Estimated by a model fitted to DFT

We ran ML-predicted r2SCAN+rVV10 on Chevrel-phase Mo$_3$Te$_4$(10-11)/orthorhombic Ru$_2$Si(010) and found that its work of separation per unit area is 1.61 J/m^2.

We ran ML-predicted r2SCAN+rVV10 on trigonal Sb$_2$Te(0001)/hexagonal SrPd$_5$(10-10) and found that its work of separation per unit area is 2.42 J/m^2.

When Pnma Ni2Si(101) on Pnma TlAgTe(001) is calculated with ML-predicted r2SCAN+rVV10 (remark: this method failed a lab check: work of separation), the work of separation per unit area is 1.72 J/m^2.

When K(110) on HfGeO4(112) (scheelite structure) is calculated with ML-predicted r2SCAN+rVV10 (remark: this method failed a lab check: a work of adhesion's change between two substrates), the interface separation energy is 1.37 J/m^2.